{"compound": "La(111)/BaWO4(001) interface", "method": "ML-r²SCAN+rVV10 with HSE06 band edges", "electron barrier [eV]": 1.1}